Machine-learning estimates, not calculations

monoclinic hafnium dioxide (space group P2_1/c, #14), W substituting for Hf paired with Ta substituting for Hf by ML-estimated DFT-HSE06 (remark: shallow levels aren't counted) => (3+/2+) charge transition level above the VBM 2.63 eV